Zr₂GeSi [No. 11] | ML-r²SCAN | interband ε2 (0.5 eV) 64
Cu2Ti2Ir2GaAl [P-4m2] | ML-r²SCAN | interband ε2 (0.5 eV) 14.4
MgTiCoIr [F-43m] | ML-r²SCAN | interband ε2 (0.5 eV) 52
BaRhCu₄ [No. 51] | ML-r²SCAN | interband ε2 (0.5 eV) 58